{"formula": "LiYCd2Te4", "sg": "P3m1, #156", "xc": "ML-r2SCAN+rVV10", "hole mass [m_e]": 0.65}
{"formula": "ZrGe8Si3Se24", "sg": "C2, #5", "xc": "ML-r2SCAN+rVV10", "hole mass [m_e]": 2.02}
{"formula": "germanium carbide", "sg": "P42/mnm, #136", "xc": "an ML model of a calculation of effective masses (r2SCAN on HSE06's structure, without spin-orbit coupling)", "mean hole mass [mₑ]": 0.72}
{"formula": "Rb7Pu2Fe2Br21", "sg": "C2, #5", "xc": "ML-r2SCAN+U+rVV10", "hole mass [m_e]": 5.8}
{"formula": "Na2Zn11S12", "sg": "I4/m, #87", "xc": "ML-DFT-r2SCAN", "hole mass [m_e]": 1.30}
{"formula": "KLaS4", "sg": "P4/nbm", "xc": "ML-r2SCAN+rVV10", "hole mass [m_e]": 0.66}
{"formula": "RaCaHgS3", "sg": "Cmcm, #63", "xc": "ML-DFT-r2SCAN", "hole mass [m_e]": 1.16}
{"formula": "Li3Cr2TaO6", "sg": "C2/m, #12", "xc": "ML-r2SCAN+U", "hole mass [m_e]": 4.1}
{"formula": "Tl3SbCl6", "sg": "P21/c", "xc": "ML-r2SCAN+rVV10", "hole mass [m_e]": 0.84}
{"formula": "Ba3Fe2WS9", "sg": "P63mc, #186", "xc": "ML-r2SCAN+U", "hole mass [m_e]": 1.62}
{"formula": "ZnScGaZrN4", "sg": "P1", "xc": "ML-DFT-r2SCAN", "hole mass [m_e]": 1.44}
{"formula": "BaIn2Se2S2", "sg": "Cccm, #66", "xc": "ML-r2SCAN+rVV10", "hole mass [m_e]": 1.05}
{"formula": "Bi3O2F5", "sg": "Pnma", "xc": "ML-DFT-r2SCAN", "hole mass [m_e]": 5.0}
{"formula": "ZnAcY3O7", "sg": "P21", "xc": "ML-DFT-r2SCAN", "hole mass [m_e]": 2.54}
{"formula": "CaMnInCl5", "sg": "C2/c, #15", "xc": "ML-r2SCAN+U+rVV10", "hole mass [m_e]": 3.7}
{"formula": "TlMg2YCa2O7", "sg": "P4/mmm, #123", "xc": "ML-DFT-r2SCAN", "hole mass [m_e]": 1.13}
{"formula": "zinc indium selenide", "sg": "R3m, #160", "xc": "ML-r2SCAN+rVV10", "hole mass [m_e]": 0.85}
{"formula": "Cs2SnTe3", "sg": "P4/m", "xc": "ML-r2SCAN+rVV10", "hole mass [m_e]": 1.32}
{"formula": "Na2GaBO4", "sg": "I-4, #82", "xc": "ML-DFT-r2SCAN", "hole mass [m_e]": 4.2}
{"formula": "InAgTiF6", "sg": "C2", "xc": "ML-r2SCAN+U", "hole mass [m_e]": 2.69}
{"formula": "BaTa2O3(AsO4)2", "sg": "R-3c, #167", "xc": "ML-DFT-r2SCAN", "hole mass [m_e]": 3.9}
{"formula": "Li(XeF2)3(PF6)", "sg": "P21, #4", "xc": "ML-r2SCAN+rVV10", "hole mass [m_e]": 14.9}
{"formula": "Si2BAs", "sg": "R3m, #160", "xc": "ML-DFT-r2SCAN", "hole mass [m_e]": 0.309}
{"formula": "Rb2NaMoCl6", "sg": "Fm-3m", "xc": "ML-r2SCAN+U+rVV10", "hole mass [m_e]": 2.49}
{"formula": "Sc2TiO5", "sg": "Amm2, #38", "xc": "ML-DFT-r2SCAN", "hole mass [m_e]": 2.00}
{"formula": "RhICl2", "sg": "C2/m, #12", "xc": "ML-r2SCAN+rVV10", "hole mass [m_e]": 2.10}
{"formula": "Se12H10Cl2N6S8", "sg": "P-1, #2", "xc": "ML-r2SCAN+rVV10", "hole mass [m_e]": 3.5}
{"formula": "Si12B13O24N13", "sg": "P-6, #174", "xc": "ML-DFT-r2SCAN", "hole mass [m_e]": 3.4}
{"formula": "Na2CeZnSe4", "sg": "P2/m, #10", "xc": "ML-DFT-r2SCAN", "hole mass [m_e]": 1.30}
{"formula": "Mg2InNbN4", "sg": "I-42m, #121", "xc": "ML-r2SCAN+rVV10", "hole mass [m_e]": 1.62}
{"formula": "C7H5IO", "sg": "P212121, #19", "xc": "ML-r2SCAN+rVV10", "hole mass [m_e]": 5.2}
{"formula": "La2GaSbO7", "sg": "Imma, #74", "xc": "ML-r2SCAN+U", "hole mass [m_e]": 1.65}